These calculated values have been blurred a little, so none is exact.

Approximate HSE06+SOC change in n-type Schottky barrier height for B for Si in plane 1 (site 2, with 1 Ni and 3 Si as neighbours) at a contact of amorphous Ni0.50Si0.50 on Si, sample 3: about 0.09 eV.
For the change in n-type Schottky barrier height of Al for Ge in the film (site 1, with 5 Ti and 1 Ge as neighbours) at a contact of amorphous Ti0.50(Si,Ge)0.50 on Si0.5Ge0.5, sample 13, approximate r2SCAN (VASP, unrelaxed, k points: 4) yields about 0.04 eV.
Result for As substituting for Ge in atomic layer 1 of the interface between amorphous Ti$_{0.50}$Ge$_{0.50}$ and Ge (site 3, coordinated by 2 Ti and 3 Ge, sample 1), approximate r2SCAN (VASP, unrelaxed) level, change in n-type Schottky barrier height: -0.1 eV.
According to approximate r2SCAN (VASP, relaxed), the change in n-type Schottky barrier height for Se for Si in plane 3 (site 4, with 4 Si as neighbours) at a contact of amorphous Ti0.50Si0.50 on Si, sample 14 equals about -0.4 eV.
[approximate HSE06+SOC] The change in n-type Schottky barrier height for S replacing Si in atomic plane 1 of the interface between amorphous Ti$_{0.50}$Si$_{0.50}$ and Si (site 7, coordinated to 5 Ti and 2 Si, wide sample 3) is 0.0 eV.
In this work, the change in n-type Schottky barrier height for Sn substituting for Si in atomic plane 4 of the interface between amorphous Ti$_{0.33}$(Si,Ge)0.67 and Si$_{0.5}$Ge$_{0.5}$ (site 2, 4 Si nearest neighbours, sample 3) at the approximate r2SCAN (VASP, relaxed, spin orbit: False) level is 0.1 eV.
For substitutional C on Si site 10 (4 Ti and 4 Si neighbors) in the film of the amorphous Ti$_{0.33}$Si$_{0.67}$/Si contact (sample 3), approximate r2SCAN (VASP, relaxed) gives the change in n-type Schottky barrier height as about -0.2 eV.
Estimated change in n-type Schottky barrier height for As substituting for Ge in plane 2 (site 3, 1 Ge and 3 Si neighbors) at the a-Ti$_{0.50}$(Si,Ge)0.50/Si$_{0.5}$Ge$_{0.5}$ interface, sample 11 (approximate r2SCAN (VASP, relaxed)): -0.7 eV.
Checked the approximate HSE06+SOC change in n-type Schottky barrier height for P for Si in plane 2 (site 1, with 2 Ge and 2 Si as neighbours) at a contact of amorphous Ti0.50(Si,Ge)0.50 on Si0.5Ge0.5, sample 15 and got about -0.5 eV.
Evaluating the change in n-type Schottky barrier height for B substituting for Si in atomic layer 1 of the interface between amorphous Ti$_{0.33}$Si$_{0.67}$ and Si (site 2, coordinated by 1 Ti and 4 Si, sample 3) with approximate r2SCAN (Ansatz, on VASP's structure) gives about -0.11 eV.
For a system consisting of the boron impurity occupying silicon site 1 in plane 5, surrounded by 4 Si, at an amorphous Ti$_{0.50}$Si$_{0.50}$ contact on silicon (sample 5), the approximate r2SCAN (VASP, relaxed) change in n-type Schottky barrier height is 0.86 eV.
System: As for Si in plane 1 (site 1, with 4 Si as neighbours) at a contact of amorphous Y0.33Si0.67 on Si, sample 4; functional: approximate HSE06+SOC; change in n-type Schottky barrier height: -0.31 eV.
